Approximate values: calculated results with some random noise added.

Using approximate r²SCAN with HSE06 band edges, we find that the hole barrier for a WN/GaN(0001) Schottky junction (remark: this method failed its lab check) is about 2.60 eV.
Going by approximate r²SCAN+rVV10 with HSE06 band edges, the hole barrier for LaTe(100)/hexagonal CdSe(11-20) (remark: this method failed a lab check: a barrier's change between two metals on one substrate) should be about 1.2 eV.
This section concerns the interface between crystalline AgZr and amorphous HfO2 (remark: a learned potential made the glass; doubtful), whose hole barrier in approximate r²SCAN with HSE06 band edges is 4.17 eV.
Approximate r²SCAN+rVV10 with HSE06 band edges puts the hole barrier for the Au(111)–single-layer PdSe2 interface (remark: this method failed a lab check: a barrier's change between two contacts, against spectra) at about 1.60 eV.
For PdSi on Si(001), with segregated P (remark: this method failed its lab check), the hole barrier at the approximate r²SCAN with HSE06 band edges level of theory is about 0.8 eV.
The approximate r²SCAN with HSE06 band edges functional places the hole barrier for a Ta2Ni/GaP(100) Schottky junction (remark: this method failed its lab check) at about 1.3 eV.
According to approximate r²SCAN+rVV10 with HSE06 band edges, the hole barrier for NbGa3(001)/tetragonal PbTiO3(210) (remark: this method failed a lab check: a barrier's change between two metals on one substrate) equals 2.00 eV.
With exchange and correlation described by approximate r²SCAN with HSE06 band edges, the hole barrier for a LaSn3/GaN(000-1) Schottky junction (remark: this method failed its lab check) is 1.9 eV.
As for a VNi2/ZnO(0001) Schottky junction (remark: this method failed its lab check), the hole barrier with approximate r²SCAN with HSE06 band edges comes out at about 2.58 eV.
For a system consisting of LaGa2(10-11)/InP(110) (remark: this method failed a lab check: a barrier's change between two metals on one substrate), the approximate r²SCAN+rVV10 with HSE06 band edges hole barrier is about 1.45 eV.
